# Approximate values from a learned model for materials that may not exist

We ran ML-r²SCAN, quasi-harmonic to first order on CrNiC (Pmc2_1, No. 26) and found that its average linear CTE at 300 K (r2SCAN) is 8.6 ppm/K.
When a stack with a mixed oxide of molybdenum (75%) and lutetium (25%) between amorphous SiO2 and amorphous HfO2 is calculated with ML-r²SCAN (remark: a learned potential made the glass; this method failed a lab check; the HfO2 is largely crystalline), the ΔVt is -0.166 V.
When the point defect V_Br in Cs5K15Br3ClO24 (C2/m, No. 12) is calculated with ML-HSE (remark: further charges may be stable), the (+/0) level relative to the valence band maximum is 1.04 eV.
When crystalline Ta3YN4 on amorphous ZrO2 is calculated with ML-r²SCAN (remark: a learned potential made the glass; this method failed a lab check), the WF_eff is 3.68 eV.
When ML WSSe (S side down) on a Zn(0001) electrode is calculated with ML-r²SCAN+rVV10 with HSE06 band edges (remark: this method failed a lab check), the Schottky barrier Φn is 0.37 eV.
We ran ML-r²SCAN on Ba2ZrO(PO4)2 (C2/c, No. 15) (absolute temperature 300 K) and found that its lattice thermal conductivity κl in the absence of isotopic disorder is 1.44 W/mK.
We ran ML-HSE on C11H14Cl3NO6 (P2_1, No. 4) and found that its predicted energy gap is 5.16 eV.
We ran ML-BEEF-vdW, on RPBE's structures on the (230) Li2BiAs surface (Pmn2_1, No. 31) and found that its E_ads(H) from BEEF-vdW is 0.16 eV.
When TbHg(100) [Pm-3m] on top of Sb2AsS2(20-1) [C2/m] is calculated with ML-r²SCAN+rVV10 with HSE06 band edges (remark: this method failed a lab check; 4f levels left out), the Schottky barrier Φn is 0.20 eV.
We ran ML-r²SCAN on a-ZrO2 covered by crystalline VC, interfacial oxygen 4.5 nm⁻² (remark: a learned potential made the glass) and found that its unrelaxed W_sep is 3.74 J/m2.
When the neutral point defect V_O in Sn2GeO6 (P4_2/mnm, No. 136) (O-rich) is calculated with ML-r²SCAN, the energy of formation is 4.38 eV.
We ran ML-r²SCAN+rVV10 on NaTl3I4 (P2_1, No. 4) and found that its hole effective mass mp* is 0.78 m_e.
When the point defect H_i in SrMg5Sb4 (P-3m1, No. 164) is calculated with ML-r²SCAN with HSE06 band edges (remark: further charges may be stable), the (+/0) level relative to the valence band maximum is 0.31 eV.
We ran ML-r²SCAN+rVV10 on amorphous Si18In7Te75 (remark: a learned potential made the glass) and found that its density is 5.00 g/cc.
When Ta7Cu3Ag2MoO24 (P-1, No. 2) is calculated with ML-r²SCAN+U, the incompressibility is 168 GPa.
When Ir2Ga9 (P-1, No. 2) is calculated with ML-r²SCAN, the resistivity ρ at 300 K is 67 μΩ·cm.
When Co on Ba's site in Ba4Sb6O19 (I23) is calculated with ML-HSE (remark: further charges may be stable), the (+/0) level relative to the valence band maximum is 0.79 eV.
When a RbDyO2(0001) [R-3m]/CuI(100) [F-43m] stack is calculated with ML-r²SCAN+rVV10 (remark: this method failed a lab check), the work of separation W_sep is 0.24 J/m2.
When Ni50Ti28W18Si4 glass (at.%) is calculated with ML-r²SCAN (remark: a learned potential made the glass; the modulus is about 15% above a fully relaxed glass's), the Young's modulus is 141 GPa.
When the point defect V_O in CaSr2O3 (P-3m1, No. 164) is calculated with ML-DD-RSH-CAM (remark: further charges may be stable), the (+/0) level relative to the valence band maximum is 4.97 eV.
We ran ML-HSE on K2CdBe2F8 (R-3m) and found that its electronic dielectric constant is 1.99.
We ran ML-r²SCAN on amorphous SiO2/HfO2 with a mixed-oxide dipole layer (50% In, 50% Mg, 10.9×10¹⁴ cations/cm²) (remark: a learned potential made the glass; this method failed a lab check; the HfO2 is largely crystalline) and found that its ΔVt is -0.270 V.
When La2Ag2Ti2GeO10 (I4/mmm, No. 139) is calculated with ML-r²SCAN, the hole effective mass mp* is 3.7 m_e.
When PbSe(111) [Fm-3m] with a BaO2(001) [I4/mmm] overlayer is calculated with ML-r²SCAN+rVV10 with HSE06 band edges, the valence band offset ΔEv (positive if lower in PbSe) is -1.88 eV.
When the AlSb/GaP0.5Sb0.5 heterojunction grown on GaSb(001) is calculated with ML-HSE06 with spin–orbit coupling (remark: this method failed a lab check), the conduction band offset ΔEc (positive if lower in AlSb) is -0.67 eV.
When Ba2Ta2O7 (I4/mmm, No. 139) is calculated with ML-r²SCAN+rVV10, the heat of formation is -3.36 eV atom⁻¹.
We ran ML-HSE on SiO2–La2O3 glass (75.8 mol% SiO2, 24.2 mol% La2O3) (remark: a learned potential made the glass) and found that its predicted gap with tail states is 5.80 eV.
When SiO2–P2O5–SrO glass (55.6 mol% SiO2, 23.5 mol% P2O5, 21 mol% SrO) is calculated with ML-r²SCAN with HSE06's shift (remark: a learned potential made the glass; this method failed a lab check), the predicted Tauc gap energy ET is 7.25 eV.
We ran ML-r²SCAN+U on the (100) YAgCr2O8 surface (I-4, No. 82) (from the bulk band edges) and found that its ionisation energy is 7.16 eV.
We ran ML-r²SCAN on the (10-10) Zr2Sc3TiC3 surface (P3m1, No. 156) and found that its surface energy σ is 1.72 J/m2.
We ran ML-r²SCAN on a-ZrO2 covered by crystalline ZrC, interfacial oxygen 2 nm⁻² (remark: a learned potential made the glass; this method failed a lab check) and found that its WF_eff is 3.52 eV.
When amorphous Ta65In35 oxide is calculated with ML-r²SCAN (remark: a learned potential made the glass), the DC dielectric constant is 17.7.